Surrogate-model predictions

Q: What does ML-predicted r2SCAN+rVV10 give for a film of tetragonal PaAs$_{2}$(001) on D03-ordered Fe$_{3}$Al(100)?
A: The work of separation is 3.76 J/m².

Q: What does ML-predicted r2SCAN+rVV10 give for a film of cubic VN(100) on hexagonal Nb$_{2}$GaC(10-10)?
A: The work of separation is 1.86 J/m².

Task: estimate the ML-predicted r2SCAN+rVV10 result for a film of cubic ScAl$_{3}$(110) on orthorhombic NiFe$_{2}$O$_{4}$(100) [spinel (110)] (remark: this method failed a lab check: work of separation).
Answer: work of separation 2.83 J/m²

Q: What does ML-predicted r2SCAN+rVV10 give for I4/mmm NbGa3(001) on Pm-3m ScRh3(100)?
A: The work of separation is 5.5 J/m².

Task: estimate the ML-predicted r2SCAN+rVV10 result for P4/mmm FeNi(101) on I41/amd Mo2N(001).
Answer: work of separation 3.72 J/m²

Q: What does ML-predicted r2SCAN+rVV10 give for a film of monoclinic ZrTe$_{3}$(001) on cubic Sc$_{2}$O$_{3}$(110) (remark: this method failed a lab check: work of separation)?
A: The work of separation is 0.46 J/m².

Q: What does ML-predicted r2SCAN+rVV10 give for a film of face-centered cubic Pt(100) on β-Co(100)?
A: The work of separation is 5.05 J/m².

Q: What does ML-predicted r2SCAN+rVV10 give for a film of B1 MgO(100) on tetragonal FeF$_{2}$(001)?
A: The work of separation is 1.25 J/m².

Q: What does ML-predicted r2SCAN+rVV10 give for a film of B32 LiGa(111) on orthorhombic Y$_{3}$Ge$_{4}$(001)?
A: The work of separation is 1.54 J/m².

Q: What does ML-predicted r2SCAN+rVV10 give for a film of CrSi2-type NbGe$_{2}$(0001) on cubic BaMoO$_{3}$(111)?
A: The work of separation is 2.91 J/m².

Task: estimate the ML-predicted r2SCAN+rVV10 result for a film of body-centered cubic Na(110) on ζ-Fe2N-type W$_{2}$C(101).
Answer: work of separation 1.53 J/m²

Task: estimate the ML-predicted r2SCAN+rVV10 result for a film of B2 YbIn(111) on cubic InSb(100) (remark: this method failed a lab check: work of separation).
Answer: work of separation 1.45 J/m²

Task: estimate the ML-predicted r2SCAN+rVV10 result for a film of face-centered cubic Pt(100) on face-centered cubic Al(111).
Answer: work of separation 5.31 J/m²

Task: estimate the ML-predicted r2SCAN+rVV10 result for a film of tetragonal Tb$_{2}$O$_{2}$Te(102) on trigonal Ag$_{2}$BaS$_{2}$(0001).
Answer: work of separation 0.82 J/m²

Task: estimate the ML-predicted r2SCAN+rVV10 result for a film of tetragonal Ti$_{5}$Se$_{4}$(110) on face-centered cubic Au(111).
Answer: work of separation 1.32 J/m²

Task: estimate the ML-predicted r2SCAN+rVV10 result for a film of monoclinic CuAl(001) on trigonal IrGe$_{4}$(10-11).
Answer: work of separation 1.97 J/m²